Surrogate-model predictions for possibly hypothetical materials.

At the ML-DD-RSH-CAM level, Nb on Hf's site in Hf3ZrO8 (space group I-42m) (remark: further charges may be stable) shows a transition level above valence band (+1/0) of 4.36 eV. According to ML-r2SCAN and r2SCAN+rVV10, YRbTe$_2$ (space group P6$_3$/mmc) has a static permittivity of 11.0.